Estimates from a network trained on simulations for known or invented materials (not simulated directly):

Calculations on ErFeIr (Imma) with ML-r²SCAN (remark: 4f moments left out) yield a J$_s$ of 0.584 T.

With ML-r²SCAN, we obtain for Mg$_2$Ir$_4$AlP$_3$ (P2/m) an average imaginary part of the interband relative permittivity (800–2500 nm) of 24.9.